* Sb2ScPt2 (space group Cm): ML-DFT-r2SCAN interband ε2 (0.75 eV) 33.9
* IrCu3AlTa3 (space group P-43m): ML-DFT-r2SCAN interband ε2 (0.75 eV) 43.3
* SrSc2Si5AgPd3 (space group Aea2): ML-DFT-r2SCAN interband ε2 (0.75 eV) 33.2
* In2AlLa3 (space group P4/mmm): ML-DFT-r2SCAN interband ε2 (0.75 eV) 31.1
* Hf4VIn3 (space group P4/mmm): ML-DFT-r2SCAN interband ε2 (0.75 eV) 37.6
* CoPd3Mg (space group Cc): ML-DFT-r2SCAN interband ε2 (0.75 eV) 54
* Ti3ON3 (space group I-43m): ML-DFT-r2SCAN interband ε2 (0.75 eV) 13.8
* Al6IrP2 (space group P-62m): ML-DFT-r2SCAN interband ε2 (0.75 eV) 22.6